ML-r2SCAN+rVV10 predicts that SnTe2 [P21/m] has a resistivity × MFP, worst axis of 162 ×10⁻¹⁶ Ω m².